Surrogate-model predictions for materials that may not exist

ML-DD-r2SCANH with spin-orbit coupling gives AsCuO4Rb2 (space group P2_1/m) an excess of the least direct gap over the band gap by DD-r2SCANH of 0.218 eV.